Within ML-r²SCAN, Cs2 Hf1 O12 Te3 (space group #166) is found to have a bulk modulus of 122 GPa. Bi2 Ge3 O9 (space group #176) was studied in ML-r²SCAN, where its bulk modulus equals 47.4 GPa. Within ML-r²SCAN, Nd3NiSnS7 (space group P63) is found to have a bulk modulus of 58 GPa. Within ML-r²SCAN, Er2 Hf5 O19 Ra4 Si1 (space group #4) is found to have a bulk modulus of 141 GPa. Within ML-r2SCAN+rVV10, Pd1 Se4 Te2 (space group #65) is found to have a bulk modulus of 47.3 GPa. Cs12 O12 Ru1 Ti2 (space group #160) was studied in ML-r2SCAN+rVV10, where its bulk modulus equals 29.2 GPa. Nb2 O11 Sr1 V2 (space group #166) was studied in ML-r²SCAN, where its bulk modulus equals 93 GPa. Within ML-r²SCAN, Ca3 N40 Th35 Ti1 (space group #38) is found to have a bulk modulus of 171 GPa.